Estimates, from a fitted model

For each compound: ML-estimated volume per atom [Å³]; ML-estimated room-temperature thermal conductivity [W/(m K)]
TiAs₂H₁₆C₆Br₂: 11.93 2.0
Ba₂CsReS₀.₃O₅.₇: 18.16 1.1
FeBiSbSe4: 25.2 0.9
Co₇La₂P₄: 14.32 4.9
Zn4GeSe13O13: 18.29 1.4
La₅Se₇V₃W₆: 21.1 2.0
Cs6Be6Ag3Sb7: 31.0 1.6
Cl₅Cs₂La: 34.6 0.69
Li₂.₈Nb₀.₆₅Gd₀.₃₅Cl₆: 21.0 0.8
AsMn₃: 13.86 5.0
As₂H₂LiNdO₈: 11.79 1.8
Br₁₇CsGe₃Pb₂: 34.2 0.31
FeAsH₃C₄S₄: 16.55 2.7
Lu3InSb (Pm-3m): 26.0 16
Gd2Sr2GeO7: 14.40 1.9
Cr₃F₁₁Sn: 13.17 1.4
H₂₆LuMg₆Ni₄: 7.99 2.8
Fe₃Ge₄Pt₂: 14.44 5.4
EuRhSn₂: 23.2 13
AlNa₃O₃: 13.13 3.0
H₄C₆SCl₃O₃F₉: 13.44 1.2
AlSi₂: 17.44 55
Cl₁₂CrCs₄NaSn₂: 30.9 0.39
ClEuF: 19.51 1.9
Zn₀.₉CrGaCu₀.₁O₄: 10.43 6.1
CsCu₂H₃O₁₀S₂ (No. 12): 12.00 1.9
Li2Eu3Cd2InP5: 22.3 2.3
AlBr₄CsI₆Rh₂: 35.9 0.42
Sn₀.₁Ge₀.₉Se: 23.9 0.9
Br₅TcTe₃: 31.8 0.8
Bi₂MgS₄: 24.7 1.0
BC₄F₉KNa (No. 62): 13.45 1.3